# Properties predicted by machine learning for materials that may not exist

[ML-r2SCAN+rVV10] GaTe monolayer in contact with Ta(110): work of adhesion W_adh for rigid separation = 1.6 J/m2
[ML-r2SCAN+rVV10] TiS₃ monolayer in contact with Co(10-10): work of adhesion W_adh for rigid separation = 3.1 J/m2
[ML-r2SCAN+rVV10] SnSe₂ monolayer in contact with Mo(110): work of adhesion W_adh for rigid separation = 6.4 J/m2
[ML-r2SCAN+rVV10] monolayer SnSe2 on HfN(100): work of adhesion W_adh for rigid separation = 3.0 J/m2
[ML-r2SCAN+rVV10] ZrSe₂ monolayer in contact with NbS₂: work of adhesion W_adh for rigid separation = 0.3 J/m2
[ML-r2SCAN+rVV10] monolayer α-In2Se3 (octahedral In down) on Zr(0001): work of adhesion W_adh for rigid separation = 6.3 J/m2
[ML-r2SCAN+rVV10] HfSe₂ monolayer in contact with Ni(100): work of adhesion W_adh for rigid separation = 1.3 J/m2
[ML-r2SCAN+rVV10] HfS₂ monolayer in contact with Y(0001): work of adhesion W_adh for rigid separation = 2.6 J/m2